| compound | theory | remark | result |
|---|---|---|---|
| Mo₃Lu/a-Al₂O₃ interface | ML-r²SCAN | a learned potential made the glass; this method failed a lab check | effective workfunction Φ_eff 3.57 eV |
| Au(111) on Li3PO4(010) (lithiophosphate structure) | ML-r²SCAN+rVV10 with HSE06 band edges | - | n-type SBH 5.16 eV |